Machine-learning estimates, not calculations

ML-estimated HSE06 gives a C_i interstitial beside Fe on the Al site in w-AlN a binding energy associated with Fe_Al(0) + C_i(+2) → Fe_Al–C_i(+2) of 0.49 eV.

ML-HSE06 predicts that substitutional rhenium on the hafnium sublattice beside sodium replacing a hafnium atom in polar orthorhombic HfO2 has a binding energy associated with Na_Hf(-1) + Re_Hf(+3) → Na_Hf–Re_Hf(+2) of 0.89 eV.

ML-HSE gives a complex of a Be substitutional and vanadium in an interstitial position in C (#227) an association energy for (Be_C-vanadium_i)• formed from Be_C′ + vanadium_i•• (positive if bound) of 5.25 eV.

estimated HSE06 predicts that Na on Be's site next to interstitial Ni in wurtzite BeO has a stabilization energy of the pair in Na_Be(-1) + Ni_i(0) → Na_Be–Ni_i(-1) of 0.46 eV.

estimated HSE06 predicts that the B_Zn-V_Te complex in sphalerite ZnTe has a charge-conserving binding energy for B_Zn(+1) + v_Te(+2) → B_Zn–v_Te(+3) of -0.59 eV.

estimated HSE06 predicts that the nearest-neighbour configuration of Fe on the Ga sublattice and the Fe_Ga substitutional defect in In0.5Ga0.5As, with In and Ga in alternate (001) planes (the real alloy is mostly random) has a binding energy of the complex formed via Fe_Ga(-1) + Fe_Ga(0) → Fe_Ga–Fe_Ga(-1) of 0.11 eV.

ML-predicted HSE06 predicts that Ag on Si's site next to interstitial Be in diamond cubic Si has a pair binding energy at total charge +1 of 1.45 eV.

ML-HSE06 predicts that the N interstitial and a single O vacancy on neighbouring sites in β-Ga2O3 has a stabilization energy of the pair in v_O(0) + N_i(-1) → v_O–N_i(-1) of 1.18 eV.